Formula  Space group  Method  Vibrational Helmholtz free energy at 1000 K [meV atom⁻¹]
K3V2MoO12  I41/a  ML-r2SCAN meta-GGA  -262
FeTa2O6  Pbcn  ML-r2SCAN+U  -214
NaNO3 (sodium nitrate)  R3c  ML-r2SCAN meta-GGA  -200
LiErO2  R-3m  ML-r2SCAN meta-GGA  -251
BiB2S4  P4/nnc  ML-r2SCAN meta-GGA  -254
Zn15RhTe16  I-43m  ML-r2SCAN+rVV10  -478
InP3 (indium triphosphide)  P-1  ML-r2SCAN meta-GGA  -329
ScNbO3  P63cm  ML-r2SCAN+U  -176